Surrogate-model predictions

monoclinic tantalum triselenide (001)/α-GaGeTe (0001) by ML-estimated r²SCAN+rVV10 (remark: this method failed a lab check: work of separation) → work per unit area to separate the interface into two free surfaces 0.28 J m-2
P63/mmc Pr(0001) on Imma Ca3GeO(121) by ML-estimated r²SCAN+rVV10 (remark: this method failed a lab check: work of separation) → work per unit area to separate the interface into two free surfaces 1.05 J m-2
c-BN (110)/trigonal silica (10-10) by ML-estimated r²SCAN+rVV10 → work per unit area to separate the interface into two free surfaces 2.33 J m-2
CsCl-type LiTl (100)/cubic trimolybdenum silicide (100) by ML-estimated r²SCAN+rVV10 → work per unit area to separate the interface into two free surfaces 2.45 J m-2
Fd-3m C(111) on Fm-3m K2S(111) by ML-estimated r²SCAN+rVV10 → work per unit area to separate the interface into two free surfaces 0.68 J m-2
α-V3S (110)/hexagonal tungsten carbide (10-10) by ML-estimated r²SCAN+rVV10 → work per unit area to separate the interface into two free surfaces 4.27 J m-2
P6/mmm NbAu2(10-10) on Pm-3m ZrRu(100) by ML-estimated r²SCAN+rVV10 → work per unit area to separate the interface into two free surfaces 4.87 J m-2
hexagonal Zr5Si3 (10-10)/tetragonal iron platinum (001) by ML-estimated r²SCAN+rVV10 → work per unit area to separate the interface into two free surfaces 4.87 J m-2
hexagonal Nb2AlC (0001)/tetragonal zirconium silicon selenide (001) by ML-estimated r²SCAN+rVV10 → work per unit area to separate the interface into two free surfaces 2.74 J m-2
Sc(0001) on ZnTiO3(0001) (ilmenite structure) by ML-estimated r²SCAN+rVV10 (remark: this method failed a lab check: a work of adhesion's change between two substrates) → reversible work per unit area to separate the interface into two free surfaces 3.6 J m-2
orthorhombic yttrium fluoride (010)/tetragonal palladium sulfide (100) by ML-estimated r²SCAN+rVV10 → work per unit area to separate the interface into two free surfaces 0.32 J m-2
Fm-3m YH2(111) on P-3m1 CaMg2N2(0001) by ML-estimated r²SCAN+rVV10 (remark: this method failed a lab check: work of separation) → work per unit area to separate the interface into two free surfaces 1.32 J m-2